Compound & Space group & Case & Theory & Remark & Result \\
\hline
tetragonal Au$_{3}$GeTe$_{4}$ & No. 121 & (312) face & ML-r²SCAN & - & vacuum work function 5.04 eV \\
Hf2SeS3 & P3m1 & Hf vacancy, in the growth that favours it most & ML-r²SCAN+rVV10 with HSE06 band edges & further charges may be stable & defect formation energy at mid-gap 2.98 eV \\
Ta2Cu3W3O16 & P21 & - & ML-r²SCAN+U & - & G-modulus 63 GPa \\
gamma0-lithium magnesium orthosilicate & - & (10-1) face & ML-r²SCAN & - & γ$_{surf}$ 0.91 J/m^2 \\
orthorhombic HgDy$_{6}$Si$_{2}$ & No. 71 & (107) face & an ML model of the study of adsorption in HSE06+D4 (starting from r²SCAN's structures) & - & NH$_{3}$ adsorption energy (HSE06+D4) -1.33 eV \\
In0.375Al0.625P0.9375Sb0.0625/MgS on InP(001) & - & - & ML-HSE06 + spin-orbit coupling & this method failed a lab check & hole barrier from the first layer into the second layer 2.03 eV \\
NpUCd4F16 & Cm & at 300 K & ML-r²SCAN+U & - & k$_{L}$ (no isotope scattering) 1.33 W/(m·K) \\
amorphous Ba$_{0.71}$Si$_{0.29}$O$_{1.29}$ & - & - & ML-r²SCAN & a learned potential made the glass & formation energy per atom (ΔE$_{f}$) -3.01 eV atom⁻¹ \\
cubic SnMg$_{6}$Se$_{8}$ & No. 225 & - & ML-r²SCAN and r²SCAN+rVV10 & - & total (electronic + ionic) dielectric constant 14.6 \\
orthorhombic Zn$_{2}$Ba$_{3}$O$_{5}$ & No. 64 & - & ML-HSE06 & - & predicted bandgap energy 3.56 eV \\
Rb4O & I41/amd & (411) surface & ML-r²SCAN+rVV10 & - & vacuum work function 1.93 eV \\
amorphous Hf70Ti19La11 oxide & - & - & ML-r²SCAN with HSE06's shift & a learned potential made the glass; this method failed a lab check & predicted Tauc gap 4.41 eV \\